Estimates for ideal, clean interfaces

| Compound | Method | Remark | Result |
|---|---|---|---|
| Pm-3m PrHg(110) on Fd-3m Bi2Sn2O7(110) | ML-r2SCAN+rVV10 | this method failed a lab check: work of separation | work of interfacial separation 2.7 J/m² |
| cubic ZrO₂ (111)/rhombohedral KLaO₂ (0001) junction | ML-r2SCAN+rVV10 | - | work of interfacial separation 0.4 J/m² |
| Fm-3m Co2MnSi(110) on I41/amd BaCu2O2(001) | ML-r2SCAN+rVV10 | this method failed a lab check: work of separation | work of interfacial separation 1.6 J/m² |
| orthorhombic MoP₂ (010)/orthorhombic Zr₃AlN (001) junction | ML-r2SCAN+rVV10 | - | work of interfacial separation 2.6 J/m² |
| Y (0001) on a B-ended Ta₂B (001) substrate | ML-r2SCAN+rVV10 | this method has passed no lab check, and failed one on pairs that react | work of separation (WoS) 3.5 J/m² |
| cubic ZnGa₂O₄ (100)/orthorhombic RuP₂ (101) junction | ML-r2SCAN+rVV10 | - | work of interfacial separation 2.3 J/m² |
| Sc(0001) on W5Si3(101) (W5Si3 structure) | ML-r2SCAN+rVV10 | this method has passed no lab check, and failed one on pairs that react | work of separation (WoS) 4.1 J/m² |
| Cu₃Au (111) on a SrO (110) substrate | ML-r2SCAN+rVV10 | this method failed a lab check: a work of adhesion's change between two substrates | work of separation (WoS) 1.2 J/m² |
| P6422 TaSi2(10-10) on Fm-3m Rh2P(100) | ML-r2SCAN+rVV10 | - | work of interfacial separation 5.2 J/m² |
| P-1 Bi4O7(010) on P63/mmc YSF(0001) | ML-r2SCAN+rVV10 | - | work of interfacial separation 1.6 J/m² |
| cubic YPt₃ (110)/tetragonal La₂O₂Te (101) junction | ML-r2SCAN+rVV10 | this method failed a lab check: work of separation | work of interfacial separation 1.5 J/m² |
| Pm-3m MgAg(110) on P-421m BaSe3(101) | ML-r2SCAN+rVV10 | this method failed a lab check: work of separation | work of interfacial separation 1.4 J/m² |
| K (110) on a ScB₂ (101̄1) substrate | ML-r2SCAN+rVV10 | this method has passed no lab check, and failed one on pairs that react | work of separation (WoS) 0.9 J/m² |
| cubic BeSe (110)/orthorhombic CaH₂ (100) junction | ML-r2SCAN+rVV10 | - | work of interfacial separation 1 J/m² |
| tetragonal CsAuCl₃ (112)/rhombohedral RbDyO₂ (101̄4) junction | ML-r2SCAN+rVV10 | - | work of interfacial separation 0.4 J/m² |
| bcc Li (110)/trigonal SiO₂ (101̄1) junction | ML-r2SCAN+rVV10 | this method failed a lab check: work of separation | work of interfacial separation 3.2 J/m² |
| tetragonal Pt₃Ge (211)/cubic MgAu (110) junction | ML-r2SCAN+rVV10 | - | work of interfacial separation 2.7 J/m² |
| P-3m1 Ag2F(10-10) on Fm-3m LiF(100) | ML-r2SCAN+rVV10 | this method failed a lab check: work of separation | work of interfacial separation 0.4 J/m² |
| Re(0001) on Mg-ended MgB2(0001) (aluminium diboride structure) | ML-r2SCAN+rVV10 | this method has passed no lab check, and failed one on pairs that react | work of separation (WoS) 3.2 J/m² |
| cubic NaF (100)/tetragonal CdZnTe₂ (100) [zincblende (110)] junction | ML-r2SCAN+rVV10 | - | work of interfacial separation 0.2 J/m² |
| Pbcn Rh2O3(100) on I4/mmm BaO2(001) | ML-r2SCAN+rVV10 | - | work of interfacial separation 1.8 J/m² |
| β-TeO₃ (011̄2)/wurtzite-derived Zn₂PN₃ (100) junction | ML-r2SCAN+rVV10 | - | work of interfacial separation 2.2 J/m² |
| cubic LaTe (100)/tetragonal K₂MgH₄ (001) junction | ML-r2SCAN+rVV10 | this method failed a lab check: work of separation | work of interfacial separation 0.3 J/m² |
| orthorhombic Ca₂SnO₄ (010)/rhombohedral YOF (0001) junction | ML-r2SCAN+rVV10 | - | work of interfacial separation 0.9 J/m² |